Ce8Ni8As7PO8 [Cm] was studied in ML-r²SCAN (remark: without LO-TO splitting), where its highest-frequency Γ mode without LO–TO splitting equals 484 1/cm.
CuInZrS3 [Pnma] was studied in ML-r²SCAN+rVV10 (remark: without LO-TO splitting), where its highest-frequency Γ mode without LO–TO splitting equals 343 1/cm.
Within ML-GGA-PBEsol, BaP3H19C13Br2O14 [P2] (remark: without LO-TO splitting) is found to have a highest-frequency Γ mode without LO–TO splitting of 3651 1/cm.
LiBi(IO3)4 [P-1] was studied in ML-r²SCAN+rVV10 (remark: without LO-TO splitting), where its highest-frequency Γ mode without LO–TO splitting equals 825 1/cm.
Within ML-r²SCAN, K2VTe3O12 [R-3m] (remark: without LO-TO splitting) is found to have a highest-frequency Γ mode without LO–TO splitting of 860 1/cm.
SrFe2O4 [P21] was studied in ML-r²SCAN+U (remark: without LO-TO splitting), where its highest-frequency Γ mode without LO–TO splitting equals 770 1/cm.
Within ML-r²SCAN+rVV10, Sb3AsSe6 [P21/m] (remark: without LO-TO splitting) is found to have a highest-frequency Γ mode without LO–TO splitting of 241 1/cm.
NaCaAs [P-62m] was studied in ML-r²SCAN (remark: without LO-TO splitting), where its highest-frequency Γ mode without LO–TO splitting equals 242 1/cm.
MnF2 (manganese(II) fluoride) [Pa-3] was studied in ML-PBE0 (remark: without LO-TO splitting), where its highest-frequency Γ mode without LO–TO splitting equals 423 1/cm.
Within ML-r²SCAN, Mg2SbBO6 [Pnma] (remark: without LO-TO splitting) is found to have a highest-frequency Γ mode without LO–TO splitting of 1119 1/cm.
SrZrF6 [P21/c] was studied in ML-r²SCAN (remark: without LO-TO splitting), where its highest-frequency Γ mode without LO–TO splitting equals 596 1/cm.
Within ML-r²SCAN, MnAlCr4Se8 [R3m] (remark: without LO-TO splitting) is found to have a highest-frequency Γ mode without LO–TO splitting of 318 1/cm.
Within ML-r²SCAN+U, RbNiF3 (rubidium nickel fluoride) [R-3m] (remark: without LO-TO splitting) is found to have a highest-frequency Γ mode without LO–TO splitting of 471 1/cm.
Within ML-r²SCAN, Ni5Al6O14 [C2/m] (remark: without LO-TO splitting) is found to have a highest-frequency Γ mode without LO–TO splitting of 785 1/cm.
Within ML-r²SCAN, VInCu2As2Se5S2 [P2/c] (remark: without LO-TO splitting) is found to have a highest-frequency Γ mode without LO–TO splitting of 378 1/cm.
GdTa2Ga4Ni3O17 [P2] was studied in ML-r²SCAN+U (remark: without LO-TO splitting), where its highest-frequency Γ mode without LO–TO splitting equals 784 1/cm.
Ba3MnV3CrO14 [C222] was studied in ML-r²SCAN+U (remark: without LO-TO splitting), where its highest-frequency Γ mode without LO–TO splitting equals 926 1/cm.
Na2V3O7 [P-3] was studied in ML-HSE (remark: without LO-TO splitting), where its highest-frequency Γ mode without LO–TO splitting equals 931 1/cm.
Within ML-HSEsol, In4SnBr8 [R3m] (remark: without LO-TO splitting) is found to have a highest-frequency Γ mode without LO–TO splitting of 190 1/cm.
RbGeCl3 (rubidium germanium chloride) [R3m] was studied in ML-r²SCAN+rVV10 (remark: without LO-TO splitting), where its highest-frequency Γ mode without LO–TO splitting equals 249 1/cm.
Within ML-r²SCAN, PdNiSn [Pnma] (remark: without LO-TO splitting) is found to have a highest-frequency Γ mode without LO–TO splitting of 228 1/cm.
V3As [Cmcm] was studied in ML-r²SCAN (remark: without LO-TO splitting), where its highest-frequency Γ mode without LO–TO splitting equals 348 1/cm.
Within ML-r²SCAN, MoNF [Pc] (remark: without LO-TO splitting) is found to have a highest-frequency Γ mode without LO–TO splitting of 817 1/cm.
Within ML-r²SCAN, PdCaTe [Pca21] (remark: without LO-TO splitting) is found to have a highest-frequency Γ mode without LO–TO splitting of 208 1/cm.